Estimates, from a fitted model

For each compound: ML-estimated band gap [electron-volts]; ML-estimated thermal conductivity [W/mK]; ML-estimated volume per atom [Å³]
Sc4InBiS9, 1.5 1.1 21.4
Co2.62Ni0.38O4 (Fd-3m), 1.4 7.8 9.42
Zr0.8Er0.2IrSb, 1.2 4.2 20.6
Ho2HfS4.25Li0.75, 1.6 6.1 20.4
NaHoSc4O8, 5.5 2.7 12.06
Cs5P(S2Cl)2, 3.6 0.40 35.4
Cd0.44Zn0.6336Cu1.85Hg0.0264S4.1Sn, 1.4 2.3 20.6
K0.02Co0.98F2, 5.7 4.8 11.77
Li0.5Si0.8Ge0.2Pb1.75S4, 2.2 0.62 23.5
LiEuF3, 3.7 2.9 12.11
FeBi(SO3)3, 2.6 1.7 13.85
GaSb0.9Bi0.1, 0.44 9 28.8
Mg3Sb0.74Bi1.26, 0.17 1.3 27.0
SrCdSnSe4, 2.1 0.72 29.1
CsLuSnSe4, 1.9 0.71 32.5
In2TlAgSe4, 1.3 0.45 27.0
K2AgBiBr3.86I2.14, 2.2 0.31 36.1
K7Ho4CdI18Cl3, 3.5 0.40 39.8
Tb0.08Zr0.92Ag2Se2O6F2, 3.1 0.69 14.13
CsKCl2 (Fm-3m), 8.2 1.5 35.3
NdHg3Bi3S9, 1.3 0.45 24.5
Al2Hg3Te2Se4, 1.4 0.56 28.0
Ni3Cu2(BrO2)2, 1.7 4.5 14.31
BaB66, 1.4 46 7.91
LiGa0.08Fe0.92O2, 2.2 6.5 9.23
K5GaS4, 3.2 1.4 28.6
EuHgSnSe4, 1.8 0.65 28.7
Ba3.5La0.33Sn0.67Sb1.5Se8, 1.6 0.41 30.5
La2Sc0.2Al0.8TaO7, 4.6 1.7 12.78
KLaZnS3, 3.4 1.3 26.0
Zr(AsO4)F, 5.3 3.9 13.73
Zr0.3Ti0.7Se3, 0.67 1.7 22.1